Values estimated by a neural network for real and hypothetical materials

ML-r2SCAN meta-GGA run on C15H6BrNO3 [P-1], neutral missing O atom, μ_O at the O-rich limit finished: formation energy = 2.4 eV
ML-r²SCAN+rVV10 run on Sr3Cd2As2Se2 [R-3m], neutral missing Se atom, μ_Se at the Se-rich limit finished: formation energy = 5.2 eV
ML-r2SCAN meta-GGA run on Co10Si9BC20 [I-4], neutral missing C atom, μ_C at the C-rich limit finished: formation energy = -0.2 eV
ML-r2SCAN meta-GGA run on Sc3Pt2In3 [P-62m], neutral Pt vacancy, Pt-rich finished: formation energy = 2.7 eV
ML-r2SCAN meta-GGA run on CaPd4P2 [Cmmm], neutral missing P atom, μ_P at the P-rich limit finished: formation energy = 2.2 eV
ML-r2SCAN meta-GGA run on Sr2FeTeO6 [I4/m], neutral missing O atom, μ_O at the O-rich limit finished: formation energy = 3.2 eV
ML-r²SCAN+rVV10 run on MgInAsSe [R3m], neutral missing Se atom, μ_Se at the Se-rich limit finished: formation energy = 3.8 eV
ML-r2SCAN meta-GGA run on Sr3ScIrO6 [R-3c], neutral missing O atom, μ_O at the O-rich limit finished: formation energy = 4.7 eV
ML-r2SCAN meta-GGA run on Bi2Ti3O9 [P21/m], neutral missing O atom, μ_O at the O-rich limit finished: formation energy = 3.8 eV
ML-r2SCAN meta-GGA run on Mn3PaN [I-4m2], neutral missing Mn atom, μ_Mn at the Mn-rich limit finished: formation energy = 1.1 eV
ML-r2SCAN meta-GGA run on CaFeNiGe2 [I-4m2], neutral missing Ni atom, μ_Ni at the Ni-rich limit finished: formation energy = 1.3 eV
ML-r2SCAN meta-GGA run on LaNiN2 [Amm2], neutral missing La atom, μ_La at the La-rich limit finished: formation energy = 5.9 eV